glassy As-Te-Si-Ge (27 at.% Te, 22 at.% Si and 12 at.% Ge, balance As) by ML-r2SCAN+D3 (remark: a learned potential made the glass) -> form. energy 0.06 eV per atom
glassy silicon lanthanum tantalum oxide (Si0.77La0.17Ta0.06O1.945) by ML-r²SCAN (remark: a learned potential made the glass) -> form. energy -3.05 eV per atom
amorphous Ge18S7Se75 by ML-r2SCAN+D3 (remark: a learned potential made the glass) -> form. energy -0.07 eV per atom
amorphous Sb16As20Te64 by ML-r2SCAN+D3 (remark: a learned potential made the glass) -> form. energy 0.08 eV per atom
glassy Se-Ge-Sb (33 at.% Ge and 27 at.% Sb, balance Se) by ML-r2SCAN+D3 (remark: a learned potential made the glass) -> form. energy -0.06 eV per atom
glassy silicon tantalum yttrium oxide (Si0.34Ta0.34Y0.32O2.01) by ML-r²SCAN (remark: a learned potential made the glass) -> form. energy -3.21 eV per atom
amorphous Al68Y16Si12Sc4 oxide by ML-r²SCAN (remark: a learned potential made the glass) -> form. energy -3.24 eV per atom
glassy TaSiON (19.3 at.% Ta, 14 at.% Si, 47.3 at.% O and 19.3 at.% N) by ML-r²SCAN (remark: a learned potential made the glass) -> form. energy -2.28 eV per atom
glassy S-Ge-Si (26 at.% Ge and 7 at.% Si, balance S) by ML-r2SCAN+D3 (remark: a learned potential made the glass) -> form. energy -0.34 eV per atom
glassy Se-Sb-Ge-Ga (13 at.% Sb, 8 at.% Ge and 6 at.% Ga, balance Se) by ML-r2SCAN+D3 (remark: a learned potential made the glass) -> form. energy -0.16 eV per atom
amorphous La38Ta35Si14Al13 oxide by ML-r²SCAN (remark: a learned potential made the glass) -> form. energy -3.30 eV per atom
glassy As-Sb-Se (25 at.% Sb and 4 at.% Se, balance As) by ML-r2SCAN+D3 (remark: a learned potential made the glass) -> form. energy 0.05 eV per atom
glassy silicon aluminum strontium oxide (Si0.46Al0.29Sr0.25O1.605) by ML-r²SCAN (remark: a learned potential made the glass) -> form. energy -3.12 eV per atom
glassy Ge-Te-Si-S-Sb (23 at.% Te, 21 at.% Si, 19 at.% S and 10 at.% Sb, balance Ge) by ML-r2SCAN+D3 (remark: a learned potential made the glass) -> form. energy -0.04 eV per atom
glassy S-Sb-Te (25 at.% Sb and 18 at.% Te, balance S) by ML-r2SCAN+D3 (remark: a learned potential made the glass) -> form. energy -0.08 eV per atom
glassy Te-Ge-Sb (8 at.% Ge and 5 at.% Sb, balance Te) by ML-r2SCAN+D3 (remark: a learned potential made the glass) -> form. energy 0.09 eV per atom
glassy ScTe4 by ML-r2SCAN+D3 (remark: a learned potential made the glass) -> form. energy -0.28 eV per atom
a-Y$_{21.3}$Sc$_{12.2}$Si$_{4.3}$Sr$_{1.6}$O$_{60.6}$ by ML-r²SCAN (remark: a learned potential made the glass) -> form. energy -3.47 eV per atom
amorphous Si14S53Se33 by ML-r2SCAN+D3 (remark: a learned potential made the glass) -> form. energy -0.17 eV per atom
glassy Te-As-Ge-Se (14 at.% As, 13 at.% Ge and 5 at.% Se, balance Te) by ML-r2SCAN+D3 (remark: a learned potential made the glass) -> form. energy 0.08 eV per atom
glassy S-As-Si-Se (22 at.% As, 16 at.% Si and 15 at.% Se, balance S) by ML-r2SCAN+D3 (remark: a learned potential made the glass) -> form. energy -0.30 eV per atom
amorphous As29Ge19Si6Te46 by ML-r2SCAN+D3 (remark: a learned potential made the glass) -> form. energy 0.08 eV per atom
glassy silicon aluminum titanium oxide (Si0.72Al0.25Ti0.03O1.875) by ML-r²SCAN (remark: a learned potential made the glass) -> form. energy -2.95 eV per atom
glassy scandium silicon oxide (Sc0.65Si0.35O1.675) by ML-r²SCAN (remark: a learned potential made the glass) -> form. energy -3.38 eV per atom
glassy SiMgTaON (32.9 at.% Si, 1.1 at.% Mg, 1.1 at.% Ta, 55.9 at.% O and 9.1 at.% N) by ML-r²SCAN (remark: a learned potential made the glass) -> form. energy -2.59 eV per atom
glassy YGeON (23.1 at.% Y, 16.1 at.% Ge, 48.6 at.% O and 12.2 at.% N) by ML-r²SCAN (remark: a learned potential made the glass) -> form. energy -2.68 eV per atom
amorphous Al72Si22Ta6 oxide by ML-r²SCAN (remark: a learned potential made the glass) -> form. energy -3.06 eV per atom
glassy TeYAlON (14.4 at.% Te, 14 at.% Y, 11.6 at.% Al, 44.9 at.% O and 15 at.% N) by ML-r²SCAN (remark: a learned potential made the glass) -> form. energy -2.29 eV per atom
glassy silicon lanthanum tantalum oxide (Si0.46La0.29Ta0.25O1.98) by ML-r²SCAN (remark: a learned potential made the glass) -> form. energy -3.18 eV per atom
amorphous As35Te44Se21 by ML-r2SCAN+D3 (remark: a learned potential made the glass) -> form. energy 0.07 eV per atom
amorphous Ge75Se21Te4 by ML-r2SCAN+D3 (remark: a learned potential made the glass) -> form. energy -0.03 eV per atom
glassy Si-Sb (19 at.% Sb, balance Si) by ML-r2SCAN+D3 (remark: a learned potential made the glass) -> form. energy -0.26 eV per atom